According to ML-r2SCAN, FeRh<sub>4</sub>PdIn<sub>2</sub> (space group P4/mmm) has a spin polarisation at Fermi level of -52 %.
At the ML-r2SCAN with HSE06 band edges level, C<sub>N</sub> in MgHfN<sub>2</sub> (space group I4<sub>1</sub>/amd) (in the growth that favours it most) (remark: further charges may be stable) shows a formation energy with Fermi level at valence band top (charge 0) of 2.10 eV.
According to ML-r2SCAN+rVV10, O<sub>3</sub>Pb (space group P6<sub>3</sub>/mcm) has a reflectance (dip in reflectance) of 15.1 %.
According to ML-r2SCAN, Co<sub>2</sub>Hf<sub>2</sub>NbGe<sub>5</sub> (space group P-3m1) has a lead of parallel spins over the best other order of -3 meV per magnetic atom.
According to ML-r2SCAN+rVV10, Pmc21 AlInN2(110) [wurtzite (10-10)] on P63/mmc Ti2AlN(0001), fit 2 has a shortest distance across of 2.00 Å.
According to ML-r2SCAN, Nb<sub>6</sub>TaPt (space group I4/mmm) has a formation energy with spin-orbit coupling of -0.21 eV/atom.
According to ML-r2SCAN, TiV16Ga3 (space group Cm) has a density of 6.45 g/cm³.
At the ML-PBEsol+U level, Li<sub>6</sub>MgSe<sub>4</sub> (space group P-42m) shows a reflectance below the gap of 0.122.